Estimates, from a fitted model

Columns: ML-estimated dielectric constant; ML-estimated bulk modulus K [GPa]; ML-estimated Debye temperature [K]; ML-estimated CTE [10⁻⁶/K]; ML-estimated average volume per atom [Å³]
MgNb2S6 27 49.7 290 13.5 20.0
BaSiSnO5 11 100 420 8.5 14.03
Ni0.86Nb0.14O 12 182 530 11.2 9.89
SmPSe4 11 35.0 200 12.9 26.8
LaAs3O9 10 82 360 7.6 13.63
SrTi0.2Sn0.8O3 25 162 510 8.9 12.90
Tl2S3 24 23.9 140 20.7 25.8
Na3VO4 6.9 47.4 430 23.7 13.60
CaPrGaO4 18 133 470 10.3 13.31
Ga2CuTe4 13 37.1 210 9.7 28.6
SrMn2O5 15 124 470 8.8 11.99
Ba3V2C3O14 9 47.6 320 14.6 14.17
SrInBO4 11 108 400 8.8 12.74
NaTaZnO4 14 100 380 12.2 12.47
Ca0.94Sr0.06SiSnO5 16 115 510 8.1 12.24
MgH6CrO7 5.7 36.4 440 19.4 9.51
MgSiSnO5 [C2/c] 10 128 570 6.9 11.45
Al0.92In0.08N 10 197 840 4.2 10.82
Ca0.75Ba0.25Co0.92Al0.16Si1.92O6 9 114 570 10.0 11.58
Ca0.91Y0.09B6 12 164 820 4.8 10.23
EuLu2IO4 [P4/mmm] 15 84 260 10.7 17.16
Rb2CuO2 [I4/mmm] 7.8 35.7 220 22.2 20.9
Be2Ga2Te3S2 10 49.6 270 10.0 23.1
Y3Nb3NiS13 21 66 320 12.0 20.3